Approximate values from a learned model for known or invented materials (not first-principles results):

crystal, symmetry, case, functional, defect formation energy [eV]
W3Ga4Pt2, No. 12, "neutral gallium monovacancy (V_Ga), Ga-rich", ML-r2SCAN meta-GGA, 0.9